Neural-network predictions:

| Formula | Symmetry | Case | Theory | Remark | Result |
|---|---|---|---|---|---|
| interface of AlSb0.4375As0.5625 with Ga0.625Al0.375Sb (substrate: GaSb(001)) | - | - | ML-HSE06 + spin-orbit coupling | this method failed a lab check | CBO (Al0.375Ga0.625Sb relative to AlAs0.5625Sb0.4375) 0.28 eV |
| ordered W0.8Mo0.2Cr | C2 | - | ML-r2SCAN | - | bulk modulus K 278 GPa |
| Rb2MgSiO4(100) slab | I-4 | - | ML-r2SCAN | - | valence band maximum below the vacuum level 4.85 eV |
| PdCuAl2 | Fm-3m | - | ML-r2SCAN | - | heat of formation -0.54 eV per atom |
| Co | Fm-3m | dilute Au solute | ML-r2SCAN | - | solution energy relative to the elemental solute 1.17 eV |
| Ta2Ni on Si(001), with segregated Ga | - | - | ML-r2SCAN with HSE06 band edges | this method failed a lab check | barrier height Φ_Bn 0.51 eV |
| Cs2SiTe2S | C2/m | Al_Si, under the most favorable growth conditions for the defect | ML-r2SCAN+rVV10 with HSE06 band edges | further charges may be stable | formation energy for E_F in the middle of the band gap 0.29 eV |
| Rh3Cu2Al5 | R-3m | - | ML-r2SCAN | - | predicted bandgap energy 0.00 eV |
| crystalline Ru3Ti in contact with a-HfO2 | - | - | ML-r2SCAN | a learned potential made the glass | unrelaxed W_ad 2.91 J/m² |
| ZrVSi on GaAs(110) | - | - | ML-r2SCAN | - | interfacial energy 0.30 J/m² |
| Ba6Sb2N | Cmce | - | ML-r2SCAN, quasi-harmonic to first order | - | mean linear thermal expansion coefficient at 300 K from r2SCAN 17.3 ×10⁻⁶ K⁻¹ |
| ordered HfGe0.75Si0.25 | P21/m | germanium diffusion via vacancies, path: the easiest | ML-r2SCAN on a learned potential's paths | - | diffusion energy barrier 0.82 eV |